Machine-learning estimates, not calculations

ML-predicted HSE06 run on wurtzite ZnO, In occupying one Zn site adjacent to a single C atom replacing Zn finished: binding energy associated with C_Zn(0) + In_Zn(+1) → C_Zn–In_Zn(+1) = 0.49 eV
ML-predicted HSE06 run on 4H-SiC, 1NN complex of an extra Mn atom between lattice sites with B substituting for Si (remark: shallow levels aren't counted) finished: transition level below conduction band (+1/0) = 1.47 eV
surrogate HSE06 run on bulk hexagonal BN, 1NN complex of the Na_B substitutional defect with a single Fe interstitial finished: fixed-charge binding energy for Na_B(-1) + Fe_i(+1) → Na_B–Fe_i(0) = 3.4 eV
estimated HSE06 run on β-Ga2O3 (C2/m), Nb at a site normally held by Ga next to the La_Ga substitutional defect (remark: shallow levels aren't counted) finished: ε(+1/0) above the valence band maximum = 3.58 eV
ML-estimated HSE06 run on germanium, Bi on Ge's site next to interstitial Li finished: complex binding energy with E_F at the conduction band's bottom = 0.06 eV
ML-HSE06 run on polar orthorhombic HfO2, one H atom in an interstitial position immediately neighbouring Ti at a site normally held by Hf (remark: shallow levels aren't counted) finished: position of the 0/-2 level above the VBM = 4.29 eV
estimated HSE06 run on quartz-type GeO2, N on O's site next to interstitial Fe (remark: shallow levels aren't counted) finished: +2/+1 transition level relative to the CBM (downward) = 4.15 eV
ML-predicted HSE06 run on α-quartz SiO2, interstitial Li atom as a nearest neighbour of one I atom in place of a host O atom finished: energy lowering upon pairing, I_O(0) + Li_i(+1) → I_O–Li_i(+1) = 0.42 eV